ZrMgCa2Sn2 in P-3m1; ML-r2SCAN meta-GGA; resistivity–mean free path product (ρλ): 37.2 ×10⁻¹⁶ Ω m²
MnRhP in P4/nmm; ML-r2SCAN meta-GGA; resistivity–mean free path product (ρλ): 27.5 ×10⁻¹⁶ Ω m²
Cu6ZnGe in Pmm2; ML-r2SCAN meta-GGA; resistivity–mean free path product (ρλ): 9.5 ×10⁻¹⁶ Ω m²
LaYPdIn in Amm2; ML-r2SCAN meta-GGA; resistivity–mean free path product (ρλ): 21.8 ×10⁻¹⁶ Ω m²
ordered Ba2.5Ca2.5GaAu2 in I4/mcm; ML-r2SCAN meta-GGA; resistivity–mean free path product (ρλ): 38.5 ×10⁻¹⁶ Ω m²
BiRhSnO6 in P-31c; ML-r2SCAN meta-GGA; resistivity–mean free path product (ρλ): 66 ×10⁻¹⁶ Ω m²
Cd2Cr3TiS8 in R-3m; ML-r2SCAN meta-GGA; resistivity–mean free path product (ρλ): 174 ×10⁻¹⁶ Ω m²
Y3CoPt in P-1; ML-r2SCAN meta-GGA; resistivity–mean free path product (ρλ): 31.2 ×10⁻¹⁶ Ω m²
Ba2Au3Ga4Sn in P-4m2; ML-r2SCAN meta-GGA; resistivity–mean free path product (ρλ): 17.4 ×10⁻¹⁶ Ω m²
Ba3Mg2In9Pb3Au4O9 in C2/c; ML-r2SCAN meta-GGA; resistivity–mean free path product (ρλ): 53.4 ×10⁻¹⁶ Ω m²
In3AsS2 in I4/mmm; ML-r2SCAN+rVV10; resistivity–mean free path product (ρλ): 15.0 ×10⁻¹⁶ Ω m²
Ca2Ti2Si2C in C2/m; ML-r2SCAN meta-GGA; resistivity–mean free path product (ρλ): 50.9 ×10⁻¹⁶ Ω m²